Calculated results with some random noise added

According to approximate r²SCAN, Co migration by the interstitial mechanism in SiC (space group P63mc) (4H, charge 0, unpaired electrons: 1) has a migration barrier (within the (0 0 1) plane) of 1.96 eV.
According to approximate HSE06, the complex formed by interstitial copper and strontium at the hafnium position in monoclinic HfO$_{2}$ (remark: the host may rearrange around Sr_Hf–Cu_i(-3)) has a binding energy (positive if they attract) (Sr_Hf(-2) + Cu_i(-1) → Sr_Hf–Cu_i(-3)) of 0.1 eV.